Machine-learning estimates, not calculations

Compound & Symmetry & System & Functional & Migration barrier [eV] \\
\hline
magnesia & Fm$\bar{3}$m & Re diffusing interstitially, rock-salt, q=+1 & ML-predicted r2SCAN & 1.37 \\